# Learned estimates of DFT results for real and hypothetical materials (not first-principles results)

According to ML-r²SCAN+rVV10 with HSE06 band edges, Au(001) bonded to MoO<sub>3</sub>(100) (molybdite structure) has an n-SBH of 0.41 eV.
According to ML-r²SCAN+rVV10 with HSE06 band edges, TiN(001) bonded to HfGeO<sub>4</sub>(001) (scheelite structure) has an n-SBH of 1.32 eV.
At the ML-r²SCAN+rVV10 with HSE06 band edges level, Y(0001) on KBr(110) (rock salt structure) shows an n-SBH of 0.86 eV.
At the ML-r²SCAN+rVV10 with HSE06 band edges level, Ru(0001) bonded to Ti-terminated PbTiO<sub>3</sub>(100) (tetragonal perovskite structure) shows an n-SBH of 0.77 eV.
According to ML-r²SCAN+rVV10 with HSE06 band edges, W(110) bonded to Ta<sub>2</sub>O<sub>5</sub>(100) (B-type pentoxide structure) has an n-SBH of 1.14 eV.
At the ML-r²SCAN+rVV10 with HSE06 band edges level, NiAl(110) bonded to BAs(110) (zinc blende structure) shows an n-SBH of 1.47 eV.
At the ML-r²SCAN+rVV10 with HSE06 band edges level, CuPd(110) bonded to Li<sub>2</sub>CO<sub>3</sub>(001) (zabuyelite structure) shows an n-SBH of 4.22 eV.
According to ML-r²SCAN+rVV10 with HSE06 band edges, Na(110) bonded to Al<sub>2</sub>O<sub>3</sub>(100) (β-gallia structure) has an n-SBH of 1.17 eV.
At the ML-r²SCAN+rVV10 with HSE06 band edges level, Cu(001) bonded to Li<sub>2</sub>O(111) (antifluorite structure) shows an n-SBH of 4.61 eV.
According to ML-r²SCAN+rVV10 with HSE06 band edges, CuAu(101) bonded to SiO<sub>2</sub>(101) (α-cristobalite structure) has an n-SBH of 4.11 eV.
According to ML-r²SCAN+rVV10 with HSE06 band edges, Sn(100) bonded to La<sub>2</sub>SiO<sub>5</sub>(100) (X1 oxyorthosilicate structure) has an n-SBH of 2.58 eV.
At the ML-r²SCAN+rVV10 with HSE06 band edges level, Pd(001) bonded to Y<sub>2</sub>Si<sub>2</sub>O<sub>7</sub>(111) (thortveitite structure) shows an n-SBH of 3.08 eV.
At the ML-r²SCAN+rVV10 with HSE06 band edges level, Cd(0001) on NaF(001) (rock salt structure) shows an n-SBH of 3.68 eV.
According to ML-r²SCAN+rVV10 with HSE06 band edges, NiAl(110) bonded to Si<sub>2</sub>N<sub>2</sub>O(010) (sinoite structure) has an n-SBH of 4.09 eV.
At the ML-r²SCAN+rVV10 with HSE06 band edges level, Ru(0001) bonded to TeO<sub>2</sub>(100) (paratellurite structure) shows an n-SBH of 2.05 eV.
At the ML-r²SCAN+rVV10 with HSE06 band edges level, Cu<sub>3</sub>Au(111) bonded to Al<sub>2</sub>O<sub>3</sub>(100) (β-gallia structure) shows an n-SBH of 3.03 eV.
According to ML-r²SCAN+rVV10 with HSE06 band edges, Sb(0001) bonded to AlN(11−20) (wurtzite structure) has an n-SBH of 3.38 eV.
At the ML-r²SCAN+rVV10 with HSE06 band edges level, CuAu(101) bonded to SrO(001) (rock salt structure) shows an n-SBH of 2.77 eV.
According to ML-r²SCAN+rVV10 with HSE06 band edges, Pb(111) bonded to YF<sub>3</sub>(001) (β-YF3 structure) has an n-SBH of 4.16 eV.
According to ML-r²SCAN+rVV10 with HSE06 band edges, Bi(0001) bonded to La-terminated La<sub>2</sub>SiO<sub>5</sub>(010) (X1 oxyorthosilicate structure) has an n-SBH of 2.87 eV.
At the ML-r²SCAN+rVV10 with HSE06 band edges level, La(111) on LiTaO3(11−20) (lithium niobate structure) shows an n-SBH of 0.72 eV.
At the ML-r²SCAN+rVV10 with HSE06 band edges level, Re(0001) bonded to BaO(001) (rock salt structure) shows an n-SBH of 0.95 eV.
According to ML-r²SCAN+rVV10 with HSE06 band edges, Rh(001) bonded to GaPO<sub>4</sub>(01−12) (berlinite structure) has an n-SBH of 2.71 eV.
According to ML-r²SCAN+rVV10 with HSE06 band edges, Cu<sub>3</sub>Au(111) bonded to HfSiO<sub>4</sub>(100) (zircon structure) has an n-SBH of 2.75 eV.